Calculated results with some random noise added

We ran approximate HSE06 on Au(i) in charge state -1 in zinc-blende AlAs and found that its migration energy (in all three dimensions) is 0.21 eV.